Surrogate-model predictions

When Na substituting for Ce in the first coordination shell of the Sc_Ce substitutional defect in ceria (CeO2) (Fm-3m) is calculated with ML-estimated HSE06, the binding energy (positive if they attract) (Na_Ce(-1) + Sc_Ce(-1) → Na_Ce–Sc_Ce(-2)) is 0.59 eV. When Lu occupying one B site and Hf on the B sublattice side by side in bulk hexagonal BN is calculated with ML-HSE06, the defect-pair binding energy for Hf_B(+1) + Lu_B(0) → Hf_B–Lu_B(+1) is 0.71 eV. When Fe migration by the interstitial mechanism in GeO2 (P42/mnm) (rutile, charge +3) is calculated with ML-predicted r2SCAN, the activation energy for migration is 0.85 eV. When substitutional Al on the C site in the first coordination shell of the F_i defect in diamond (C) is calculated with surrogate HSE06 (remark: shallow levels aren't counted), the charge transition level (0/-1) below the conduction band minimum is 3.62 eV. We ran surrogate HSE06 on a vacant O site beside Sc substituting for Si in ZrSiO4 (I41/amd) (remark: shallow levels aren't counted) and found that its ε(+1/-1) measured down from the conduction band edge is 2.44 eV. We ran ML-HSE06 on nitrogen substituting for carbon next to platinum in place of one carbon atom in 4H-SiC (P63mc) and found that its binding energy (attraction positive) for N_C(+1) + Pt_C(-2) → N_C–Pt_C(-1) is 1.18 eV. We ran estimated HSE06 on Be on Si's site next to Cu on Si's site in low quartz (SiO2) and found that its binding energy (positive if they attract) (Be_Si(0) + Cu_Si(+1) → Be_Si–Cu_Si(+1)) is 1.78 eV. We ran ML-predicted HSE06 on La on Hf's site next to Mg on Zr's site in Hf0.5Zr0.5O2 in hafnia's polar orthorhombic form, with Hf and Zr in alternate (001) planes and found that its binding energy (positive if they attract) (La_Hf(+1) + Mg_Zr(+1) → La_Hf–Mg_Zr(+2)) is 1.01 eV. When N on O's site next to W on Zr's site in m-ZrO2 is calculated with ML-HSE06, the fixed-charge binding energy for N_O(-1) + W_Zr(-1) → N_O–W_Zr(-2) is -0.08 eV. We ran estimated HSE06 on palladium replacing a silicon atom paired with tin replacing a silicon atom in diamond cubic Si (Fd-3m) and found that its stabilization energy of the pair in Pd_Si(+1) + Sn_Si(0) → Pd_Si–Sn_Si(+1) is 0.24 eV. We ran ML-estimated HSE06 on interstitial Co next to interstitial Fe in 2H-WS2 (P63/mmc) and found that its binding energy (positive if they attract) (Co_i(+1) + Fe_i(+1) → Co_i–Fe_i(+2)) is -0.35 eV. When a nearest-neighbor pair of a Mn_i interstitial and substitutional Fe on the Y sublattice in cubic Y2O3 is calculated with estimated HSE06 (remark: shallow levels aren't counted), the thermodynamic charge transition level (+4/+3) from the valence band is 0.63 eV. When Li on Sc moving with a neighbouring V_Sc in charge state -5 in Sc2O3 (Ia-3) (bixbyite) is calculated with ML-predicted r2SCAN, the rate-limiting migration barrier is 1.85 eV. We ran ML-HSE06 on substitutional C on the Al sublattice paired with a missing N atom in wurtzite AlN and found that its energy gain upon C_Al(+1) + v_N(+3) → C_Al–v_N(+4) is 0.91 eV. We ran estimated r2SCAN on the +1 state of Bi_i in SnO2 (P42/mnm) (rutile) and found that its hopping barrier for long-range diffusion is 1.01 eV. When the nearest-neighbour pair of a single Ga atom replacing W and substitutional Mo on the W site in 2H-WSe2 is calculated with ML-HSE06, the charge-conserving binding energy for Ga_W(0) + Mo_W(0) → Ga_W–Mo_W(0) is -0.03 eV. When a single Ge atom replacing Ca in the first coordination shell of the Te_F substitutional defect in CaF2 (Fm-3m) is calculated with ML-predicted HSE06 (remark: shallow levels aren't counted), the transition level above valence band (+7/+5) is 0.52 eV. When the Mo_Hf-W_Hf complex in HfO2 (Pca21) is calculated with estimated HSE06 (remark: shallow levels aren't counted), the thermodynamic charge transition level (-1/-2) from the valence band is 4.8 eV. We ran estimated HSE06 on the Ca_Al-Li_Al pair in α-Al2O3 (R-3c) and found that its binding energy (positive if they attract) (Ca_Al(-1) + Li_Al(-1) → Ca_Al–Li_Al(-2)) is 0.25 eV. We ran ML-predicted HSE06 on the Si_O-Na_i complex in Si2N2O (Cmc21) and found that its binding energy of the -1 complex is 2.4 eV. We ran surrogate HSE06 on S occupying one N site adjacent to one F atom in place of a host N atom in wurtzite GaN and found that its binding energy (positive if they attract) (Fermi level at the conduction band's bottom) is 0.69 eV. When S on the Te site paired with a Ni interstitial in cubic ZnTe is calculated with estimated HSE06 (remark: shallow levels aren't counted), the location of ε(+2/+1) above the valence band edge is 0.16 eV. When interstitial Sn in charge state +4 in ZnS (F-43m) (zinc-blende) is calculated with ML-estimated HSE06, the migration barrier is 1.94 eV. When the 1NN complex of substitutional La on the Sr site with a single Re atom replacing Ti in tetragonal SrTiO3 (I4/mcm) is calculated with surrogate HSE06 (remark: shallow levels aren't counted), the thermodynamic +2/+1 level above the valence band is 2.85 eV. When an extra, interstitial carbon atom next to interstitial hydrogen in β-Ga2O3 is calculated with ML-predicted HSE06, the equilibrium binding energy at the conduction band's bottom is 0.81 eV. We ran surrogate HSE06 on a Ti atom occupying a Ga site beside I replacing a Sb atom in zinc-blende GaSb and found that its neutral-state association energy is 0.4 eV. We ran ML-r2SCAN on the H_Al-V_Al pair in fcc Al and found that its migration energy is 0.74 eV. When Ta migration by the interstitial mechanism in GaP (F-43m) (zinc-blende, charge +3) is calculated with ML-estimated r2SCAN, the long-range migration barrier is 1.85 eV. When a nearest-neighbor pair of interstitial F and a Ca_B substitution in cubic BAs (F-43m) is calculated with estimated HSE06, the energy gain upon Ca_B(-1) + F_i(+1) → Ca_B–F_i(0) is 1.44 eV. We ran ML-estimated HSE06 on a Sc_Si substitution next to Si substituting for N in beta-Si3N4 (P63/m) (remark: shallow levels aren't counted) and found that its E(+1/0) − E_VBM is 2.13 eV. When a C_i interstitial paired with a manganese interstitial in hafnon, HfSiO4 is calculated with estimated HSE06, the binding energy (positive if they attract) (C_i(-3) + Mn_i(-1) → C_i–Mn_i(-4)) is 0.23 eV. We ran ML-predicted HSE06 on interstitial F directly beside Cd substituting for Si in zinc-blende SiGe (F-43m) (an ordered alloy) (remark: shallow levels aren't counted) and found that its transition level above valence band (-1/-2) is 0.98 eV.